Rough figures, taken from calculations and perturbed at random.

Approximate r2SCAN meta-GGA predicts the ΔEm for 3D migration for B migration by the interstitial mechanism in Ag (Fm-3m, fcc) to be 1.0 eV.
The predicted migration energy for two-dimensional diffusion in the (0 0 1) plane for Ag interstitial migration in wurtzite beryllium monoxide (charge state 0, unpaired electrons: 1), using approximate HSE06 hybrid DFT, is about 1.5 eV.
Approximate r2SCAN meta-GGA puts the ΔEm for 3D migration for diffusion of the Ga(Si)-V(Si) complex in 3C-carborundum (charge state -2, unpaired electrons: 3) (remark: The lowest form has the vacancy as far from the guest as the definition allows, so they may repel, and be kept together only by the definition; If the spin changes on the way, to 1 unpaired electrons, the barrier in r2SCAN could be as low as 3.69 eV; If the spin changes on the way, to 1 unpaired electrons, the barrier in HSE06 could be as low as 3.60 eV) at 3.7 eV.
Applied to H interstitial migration in zinc-blende boron monoarsenide (charge state -1), approximate HSE06 hybrid DFT gives the ΔEm for 3D migration as 1.10 eV.
